A fitted model's guesses.

At the ML-r2SCAN+rVV10 level, a film of hexagonal CaAgP(0001) on orthorhombic TlI(111) shows a shortest distance across of 2.83 Å. At the ML-r2SCAN+rVV10 level, a film of cubic Mo3Si(100) on orthorhombic La3TaO7(110) shows a shortest distance across of 1.97 Å. According to ML-r2SCAN+rVV10, a film of monoclinic As2Te3(201) on tetragonal La2Pd2O5(100) has a shortest distance across of 2.35 Å. According to ML-r2SCAN+rVV10, a film of tetragonal Nb4N5(100) on ilmenite-type CaSnO3(0001) has a shortest distance across of 2.15 Å.